A fitted model's guesses (not first-principles results).

Task: estimate the ML-r²SCAN result for CdBe2S3 (Fdd2) (at 300 K).
Answer: isotope-pure lattice thermal conductivity (LTC) 8.7 W m-1 K-1

Task: estimate the ML-r²SCAN+rVV10 with HSE06 band edges result for Pm-3m Ti3AlN(100) on F-43m SiGe(110) (remark: this method failed a lab check).
Answer: n-type SBH 0.79 eV

Task: estimate the ML-HSE06 + spin-orbit coupling result for the InP/In$_{0.125}$Al$_{0.6875}$Ga$_{0.1875}$As$_{0.5625}$Sb$_{0.4375}$ heterojunction (substrate: InAs(001)) (remark: this method failed a lab check).
Answer: E$_{v}$(InP) - E$_{v}$(In$_{0.125}$Al$_{0.6875}$Ga$_{0.1875}$As$_{0.5625}$Sb$_{0.4375}$) -0.38 eV

Task: estimate the ML-RPBE result for a (111)-oriented surface of Hf$_{6}$Co$_{16}$Si$_{7}$ (Fm$\bar{3}$m).
Answer: energy of carbon adsorption with the revised Perdew–Burke–Ernzerhof (RPBE) functional 1.04 eV

Task: estimate the ML-r²SCAN result for FeBe2Al4 (Cmcm).
Answer: electrical resistivity at 300 K 35.4 μΩ cm

Task: estimate the ML-r²SCAN+U+rVV10 result for GdFe$_{2}$Br$_{8}$ (P$\bar{1}$).
Answer: electron effective mass 20.3 m_e

Q: What does ML-r²SCAN with HSE06's shift give for amorphous Ta$_{10.8}$Nb$_{9.6}$Ti$_{9.6}$O$_{70.1}$ (remark: a learned potential made the glass; this method failed a lab check)?
A: The predicted Tauc band gap is 4.20 eV.

Q: What does ML-r²SCAN+rVV10 give for NaBa$_{2}$V$_{3}$O$_{9}$ (P$\bar{3}$m1)?
A: The rigidity modulus is 109 GPa.